Estimates for ideal, clean interfaces

[estimated r2SCAN+rVV10] BaBr2 (001) covered by TiSi2 (010) (Fddd) (remark: this method failed a lab check: work of separation): W_sep = 0.8 J/m^2
[estimated r2SCAN+rVV10] Imma BaAg2(011) on F-43m LuNiSb(110) (remark: this method failed a lab check: work of separation): W_sep = 1.6 J/m^2
[estimated r2SCAN+rVV10] SrZnF4 (001) covered by Ba2HfS4 (001): W_sep = 0.63 J/m^2
[estimated r2SCAN+rVV10] rock salt-type KCl (110) covered by Cu (001) (remark: this method failed a lab check: a work of adhesion's change between two substrates): W_sep = 0.54 J/m^2
[estimated r2SCAN+rVV10] PbSe (100) covered by LiPd (10-10) (remark: this method failed a lab check: work of separation): W_sep = 1.59 J/m^2
[estimated r2SCAN+rVV10] Pm-3m HfIr3(111) on Fd-3m NdPt2(111): W_sep = 4.14 J/m^2
[estimated r2SCAN+rVV10] CaPdF6 (11-20) covered by Cr (111) (remark: this method failed a lab check: work of separation): W_sep = 4.13 J/m^2
[estimated r2SCAN+rVV10] FeCo (110) covered by ScSb (100): W_sep = 2.41 J/m^2